Values estimated by a neural network for materials that may not exist (not simulated directly)

[ML-r2SCAN+rVV10] titanium vanadium telluride Ti3VTe8 in R-3m: modulus of elasticity in shear = 14.1 GPa
[ML-r2SCAN+rVV10 with HSE06 band edges] rhombohedral HgIn(01-12)/tetragonal Ba2SnO4(001) Schottky contact (remark: this method failed a lab check): electron barrier height = 1.25 eV
[ML-DFT-r2SCAN] amorphous Ge34Ti33Ta33 oxide (remark: a learned potential made the glass): ε_s = 14.5
[ML-r2SCAN+rVV10] DyOI in P4/nmm: modulus of elasticity in shear = 25.5 GPa